Cu6Ca5 [C2/c], Cu and Ca on each other's sites, charge: 0 by ML-r2SCAN => energy cost of swapping two nearby atoms 1.97 eV
Tl3AgMo2O8 [P-3m1] by ML-r2SCAN => electron effective mass m* 1.95 mₑ
SrAu5 [P6/mmm], neutral vacant strontium site (Va_{Sr}), Sr-rich by ML-r2SCAN => defect formation enthalpy ΔH_f 3.26 eV
a-Ga31S61Se8 by ML-r2SCAN+rVV10 (remark: a learned potential made the glass) => density (d) 3.20 g/cm3